ML-r2SCAN+rVV10 with HSE06 band edges gives P-31m Ta2N(0001) on R-3m NaErS2(0001) (remark: this method failed a lab check; 4f levels left out) a φ_Bn of 1.81 eV.
ML-PBEsol+SOC gives Hf9Zr6Zn10N5 in No. 164 a room-temperature resistivity of 113 μΩ-cm.
ML-r2SCAN+rVV10 gives a Re(0001) coating on TaC(001) (remark: this method failed a lab check) a reversible work per unit area to separate the interface into two free surfaces of 3.78 J/m2.
ML-r2SCAN meta-GGA predicts that the (010) surface of Cu2SnO5 in Cmcm has a γ_surf of 0.60 J/m2.
ML-r2SCAN+rVV10 gives I4/mcm CuAl2(211) on Fm-3m K2S(111) (remark: this method failed a lab check) a work per unit area to separate the interface into two free surfaces of 0.51 J/m2.
ML-r2SCAN+rVV10 predicts that ZrO(NO3)2 in Pnma has an electron band mass of 3.4 m₀.
ML-r2SCAN+U predicts that Np3Zn3Ga6O20 in No. 123 (temp. 300 K) has a lattice thermal conductivity κ_l in the absence of isotopic disorder of 5.0 W m-1 K-1.
ML-r2SCAN+rVV10 predicts that MgMo3S3 in P63/m has a formation energy of -0.76 eV/atom.
ML-r2SCAN meta-GGA predicts that SrMg2InSi in No. 157 has a shear modulus of elasticity of 30.5 GPa.
ML-r2SCAN+rVV10 gives Ga–Al–O glass (31.2 at.% Ga, 8.8 at.% Al and 60 at.% O) (remark: a learned potential made the glass) a Young modulus of 124 GPa.
ML-r2SCAN with HSE06 band edges gives V5Si3 on β-Ga2O3(100) (remark: this method failed a lab check) a φ_Bn of 0.26 eV.
ML-r2SCAN meta-GGA gives the (310) surface of Sc3InB in Pm-3m a γ_surf of 1.50 J/m2.
ML-r2SCAN with HSE06 band edges predicts that ScRh on Si(001), with segregated Ir (remark: this method failed a lab check) has a φ_Bn of 0.35 eV.
ML-r2SCAN+rVV10 gives Na3USe4 in No. 65 a hole effective mass m_h* of 2.76 m₀.
ML-r2SCAN meta-GGA predicts that AgAlGeO4 in No. 82 has a formation energy of -1.99 eV/atom.
ML-r2SCAN+rVV10 predicts that La4PtAsS2 in No. 10 has a formation energy of -1.93 eV/atom.
ML-r2SCAN+U predicts that CoFeTiO4 in No. 76 has an electron band mass of 3.7 m₀.
ML-r2SCAN meta-GGA predicts that the (110) face of PtO2 (platinic oxide) in No. 227 has a VBM depth below vacuum of 6.38 eV.
ML-r2SCAN with HSE06 band edges gives the Ru/diamond(001) interface (remark: this method failed a lab check) a φ_Bn of 4.39 eV.
ML-r2SCAN meta-GGA gives CoTiZr glass (atomic ratio Co:Ti:Zr = 62:25:13) (remark: a learned potential made the glass) an E_form of -0.10 eV/atom.
ML-r2SCAN+rVV10 with HSE06 band edges predicts that the tetragonal InGaSb2(100) [zincblende (110)]/tetragonal AlInP2(100) [zincblende (110)] heterojunction has a valence band step from AlInP2 to InGaSb2 of 1.03 eV.
ML-r2SCAN with HSE06 band edges predicts that Se on Si's site in LiSiSe2 in P-1 (in the growth that favours it most) (remark: further charges may be stable) has a formation energy with the Fermi level at midgap of 1.51 eV.
ML-r2SCAN with HSE06 band edges predicts that the Au3Zn/InP(001) interface (remark: this method failed a lab check) has a φ_Bn of 0.47 eV.
ML-r2SCAN+rVV10 predicts that tetragonal GeO2(110)/Heusler Co2MnGe(110) (remark: this method failed a lab check) has a work per unit area to separate the interface into two free surfaces of 1.59 J/m2.
ML-r2SCAN+rVV10 gives SbMnSe3 in P21/m (remark: without LO-TO splitting) a top zone-centre optical mode of 238 cm-1.
ML-r2SCAN meta-GGA gives PdF4 in P212121 a hole effective mass m_h* of 8.8 m₀.
ML-r2SCAN+D3 gives GaGeSiTeSe glass (atomic ratio Ga:Ge:Si:Te:Se = 11:19:7:36:27) (remark: a learned potential made the glass) an E_form of -0.17 eV/atom.
an ML model of a dielectric-dependent hybrid+SOC predicts that the junction between LaGaO3 and La0.5Y0.5Al0.25Sc0.75O3 on PbHf0.75Sn0.25O3(001) (remark: this method failed a lab check) has a valence band step from La0.5Y0.5Al0.25Sc0.75O3 to LaGaO3 of 0.06 eV.
ML-r2SCAN meta-GGA predicts that a Pr5Ru19P12(30-32) slab in No. 189 has a WF of 3.96 eV.
ML-r2SCAN+rVV10 with HSE06 band edges gives the fcc Au(111)/orthorhombic NiFe2O4(100) [spinel (110)] interface (remark: this method failed a lab check) a φ_Bn of 1.05 eV.
ML-r2SCAN+rVV10 with HSE06 band edges gives the cubic BaTe(100)/tetragonal SnO2(110) heterojunction a valence band step from SnO2 to BaTe of 2.72 eV.
ML-r2SCAN meta-GGA gives Cd7Ag16Pd9Au in No. 24 a room-temperature resistivity of 4.62 μΩ-cm.